formula, functional, remark, energy of formation from the elements [eV atom⁻¹]
a-In0.68Ga0.23Sn0.09O1.545, ML-r²SCAN+rVV10, a learned potential made the glass, -1.82
glassy Si31.8Ta1.3O66.9, ML-r²SCAN+rVV10, a learned potential made the glass, -2.98
a-La0.67W0.13Ti0.13Si0.07O1.795, ML-r²SCAN+rVV10, a learned potential made the glass, -3.46
a-Ag21Sb16Se57Si6, ML-r²SCAN+rVV10, a learned potential made the glass, -0.18
a-Al0.81Si0.12Ca0.07O1.525, ML-r²SCAN+rVV10, a learned potential made the glass, -3.21
amorphous B42Hf34Si24 oxide, ML-r²SCAN+rVV10, a learned potential made the glass, -3.04
a-W0.64P0.36O2.82, ML-r²SCAN+rVV10, a learned potential made the glass, -2.21
a-Sn0.69Ga0.19Al0.12O1.845, ML-r²SCAN+rVV10, a learned potential made the glass, -1.93
amorphous Ta72Al19Y9 oxide, ML-r²SCAN+rVV10, a learned potential made the glass, -3.13
amorphous B30Co65Si5 alloy, ML-r²SCAN, a learned potential made the glass, -0.05
a-Co57P25Si18, ML-r²SCAN, a learned potential made the glass, -0.27
amorphous Sn62Hf38 oxide, ML-r²SCAN+rVV10, a learned potential made the glass, -2.47
a-Ag7Sb57Se36, ML-r²SCAN+rVV10, a learned potential made the glass, -0.03
a-As25S11Sb55Se9, ML-r²SCAN+rVV10, a learned potential made the glass, 0.04
amorphous Hf72Ti18Ta10 oxide, ML-r²SCAN+rVV10, a learned potential made the glass, -3.59
amorphous In68Cu32 oxide, ML-r²SCAN+rVV10, a learned potential made the glass, -1.63
a-C54N8Ni38 (3.056 g/cc), ML-r²SCAN+rVV10, a learned potential made the glass, 0.41
a-In0.73W0.21Si0.06O1.845, ML-r²SCAN+rVV10, a learned potential made the glass, -2.00
amorphous Fe84Ti16 oxide, ML-r²SCAN+rVV10, a learned potential made the glass, -2.28
"a-BLaZrOxNy (B:La:Zr = 44:32:24, O:N = 61:39)", ML-r²SCAN+rVV10, a learned potential made the glass, -2.52
a-Ge43S34Si23, ML-r²SCAN+rVV10, a learned potential made the glass, -0.14
a-Si0.59Sc0.27Lu0.14O1.795, ML-r²SCAN+rVV10, a learned potential made the glass, -3.27
a-Ti0.64La0.21Hf0.15O1.895, ML-r²SCAN+rVV10, a learned potential made the glass, -3.52
amorphous B51Y37Zr12 oxide, ML-r²SCAN+rVV10, a learned potential made the glass, -3.24